Predictions of a model fitted to DFT for possibly hypothetical materials (not calculations)

When AlBSe₃ in R-3c is calculated with ML-r2SCAN+rVV10, the gap slope with pressure is -23 meV/GPa.

We ran ML-r2SCAN+rVV10 on Mg₄Te₃S in P-4m2 and found that its gap slope with pressure is 44 meV/GPa.

When LuTa₇Cu₂₂Te₂₁S₉ in R3m is calculated with ML-DFT (r2SCAN), the gap slope with pressure is -33 meV/GPa.

When Cs₂PtC₂ in P-3m1 is calculated with ML-DFT (r2SCAN), the gap slope with pressure is 11 meV/GPa.

When Bi₃InTe₆ in R3m is calculated with ML-r2SCAN+rVV10, the gap slope with pressure is -133 meV/GPa.

When C₁₃H₁₃NO₂ in Cc is calculated with ML-r2SCAN+rVV10, the gap slope with pressure is -101 meV/GPa.

When Ac₃SbN₂ in Pmmn is calculated with ML-DFT (r2SCAN), the gap slope with pressure is -37 meV/GPa.

When Al₂(SiO₃)₃ in Pnma is calculated with ML-r2SCAN+U, the gap slope with pressure is 40 meV/GPa.

We ran ML-DFT (r2SCAN) on PrSbO₄ in P2₁/c (remark: 4f levels left out) and found that its gap slope with pressure is 38 meV/GPa.

We ran ML-DFT (r2SCAN) on SrNb(BO₃)₂ in P-1 and found that its gap slope with pressure is -11 meV/GPa.

When Zn₃SeS₂ in P3m1 is calculated with ML-r2SCAN+rVV10, the gap slope with pressure is 53 meV/GPa.

When C₉H₁₆ClZnBrO₈ in P-1 is calculated with ML-r2SCAN+rVV10, the gap slope with pressure is -21 meV/GPa.

When CaCd₃(CO₃)₄ in R32 is calculated with ML-DFT (r2SCAN), the gap slope with pressure is 47 meV/GPa.

When Ag₂HgGeSe₃S in Pmn2₁ is calculated with ML-r2SCAN+rVV10, the gap slope with pressure is 40 meV/GPa.

We ran ML-DFT (r2SCAN) on Ca2LaTaO6 in R-3 and found that its gap slope with pressure is 8 meV/GPa.

We ran ML-DFT (r2SCAN) on SrTa₆O₁₆ in Amm2 and found that its gap slope with pressure is 12 meV/GPa.

We ran ML-DFT (r2SCAN) on Ca₃GeSe₂S₂ in P2₁ and found that its gap slope with pressure is -44 meV/GPa.

When Te₅H₅ZnN₅O₃ in P-1 is calculated with ML-r2SCAN+rVV10, the gap slope with pressure is -112 meV/GPa.

We ran ML-DFT (r2SCAN) on Ta₂RuPtAlSb in R3m and found that its gap slope with pressure is 0 meV/GPa.

We ran ML-DFT (r2SCAN) on Y2Pd2O7 in Fd-3m and found that its gap slope with pressure is 13 meV/GPa.

We ran ML-DFT (r2SCAN) on GeTa₂O₆ in R3m and found that its gap slope with pressure is -10 meV/GPa.

When Y₄P₄Se₈S₇O in I-4m2 is calculated with ML-r2SCAN+rVV10, the gap slope with pressure is -35 meV/GPa.